Machine-learning estimates, not calculations

With ML-r²SCAN+rVV10, we obtain for a film of γ′-Cu₃Al (100) on hexagonal Na₃Sb (101̄0) (remark: this method failed a lab check: work of separation) an ideal work of separation of 0.85 J/m2.

Calculations on P63/mmc Ti2GaN(0001) on P-4m2 CdZnTe2(001) [zincblende (100)] with ML-r²SCAN+rVV10 (remark: this method failed a lab check: work of separation) yield an ideal work of separation of 2.26 J/m2.

With ML-r²SCAN+rVV10, we obtain for the Ce (111)–Al₂SiO₅ (001) (andalusite structure) interface (remark: this method failed a lab check: a work of adhesion's change between two substrates) an ideal work of separation of 1.99 J/m2.

Calculations on a film of tetragonal Ba₂Nb₅O₉ (001) on hexagonal MnTe (0001) with ML-r²SCAN+rVV10 (remark: this method failed a lab check: work of separation) yield an ideal work of separation of 0.81 J/m2.